Estimates, from a fitted model

# ML-estimated band gap [eV]; ML-estimated volume per atom [Å³]; ML-estimated total thermal conductivity [W/m·K]; ML-estimated Debye temperature Θ_D [K]; ML-estimated bulk modulus [GPa]
Zn₀.₃Cd₀.₇SnSb₂ = 0.18 32.9 1.94 210 50.0
Ho0.9Er0.1S0.7H1.6 (Fm-3m) = 2.4 13.08 2.74 370 85
Zr₂S₀.₈Se₀.₂N₂ = 2.7 14.58 7.7 490 164
PrFe₄N₁₂ = 1.4 11.42 7.3 500 105
Cs₂TbGd₂Ag₃S₇ = 2.4 25.3 0.58 220 45.3
La₁.₂Y₀.₈Sn₂O₇ = 4.4 13.36 2.70 500 187
Ce₀.₂₉La₀.₇₁O₁.₉₅ = 3.1 14.92 5.00 410 146
Gd₀.₆Sb₁.₄O₃ = 3.2 16.30 1.71 290 58
cubic Al₂Mo₂O₇ (#227) = 1.1 9.94 7.2 690 217
Rb₂Er₂Sn₂Se₅S₃ = 2.1 29.5 0.92 180 25.8
orthorhombic CaBiBrO₂ (#63) = 3.5 20.0 1.50 220 45.9
MgB₃S₅ = 3.6 16.56 7.6 430 55
Ag₆SnWS₈ = 1.6 22.7 0.400 170 39.4
HoV₀.₃Cr₀.₇O₃ = 2.1 11.11 3.25 490 188
Cs2TlZnBiCl8 = 3.4 31.7 0.296 140 17.5
Hg0.3Cd0.7S = 1.8 25.1 2.22 200 59
Bi₂.₇IIn₂La₀.₃Se₇ = 1.2 28.7 0.478 160 33.5
Ga₄GeS₇ = 3.2 22.0 1.75 290 39.5
RbBaPS₄ = 3.9 28.1 0.95 200 21.2
Ir0.6825Rh0.2275Se2 (Pa-3) = 0.62 18.78 3.32 240 121
SiS₀.₀₆Se₀.₉₄ = 1.6 24.3 2.96 250 28.6
KTi2PrO6 = 3.3 12.16 2.51 550 153
HoScS3 (Pnma) = 2.2 21.0 1.55 320 82
Hg(GaTe2)2 = 1.3 31.0 1.26 180 32.2